Approximate values from a learned model:

crystal & space group & system & method & remark & result \\
\hline
Fm-3m NaBr(100) on P63cm YInO3(10-10) & - & - & ML-r²SCAN+rVV10 & - & interface dipole barrier 0.2 eV \\
TlCo$_3$SbS$_2$ & R$\bar{3}$m, No. 166 & - & ML-DFT-r2SCAN & - & magnetization 0.09 T \\
TiTa$_3$In$_3$N$_8$ & Pca2$_1$, No. 29 & - & ML-DFT-r2SCAN & - & α$_s$ (opaque sample) 62 % \\
ScPt6Sn & P4/mmm & - & ML-DFT-r2SCAN & - & ρλ product along the best axis 16 ×10⁻¹⁶ Ω m² \\
MoTe$_2$ (molybdenum(IV) telluride) & R3m, No. 160 & iodine at the tellurium position & ML-r²SCAN+rVV10 with HSE06 band edges & further charges may be stable & (+/0) donor level below the conduction band 0.2 eV \\
Ta2MnNbFe2 & P-3m1 & - & ML-DFT-r2SCAN & - & average speed of sound 3.1 km/s \\
Sn$_2$Ir$_4$MgY & R$\bar{3}$m, No. 166 & - & ML-DFT-r2SCAN & - & ρλ product along the best axis 15 ×10⁻¹⁶ Ω m² \\
Sn$_2$ZnLa$_6$S$_{14}$ & P3, No. 143 & - & ML-DFT-r2SCAN & - & phonon free energy at 600 K -153 meV per atom \\